{"formula": "Ca4Sc2In3Ga14Pt", "sg": "#115", "xc": "ML-r²SCAN", "compression modulus [GPa]": 65}